Task: estimate the ML-r²SCAN with HSE06 band edges result for an O-on-F substitution in trigonal LiRaRhF6 in P312 (in the growth limit that most favours this defect) (remark: further charges may be stable).
Answer: formation energy ΔE_f with the Fermi level at the center of the bandgap 1.44 eV

Task: estimate the ML-r²SCAN with HSE06 band edges result for P on Ga's site in Ga2Fe2P2O9 in Pbam (in the growth that favours it most) (remark: further charges may be stable).
Answer: formation energy ΔE_f with the Fermi level at the center of the bandgap 1.85 eV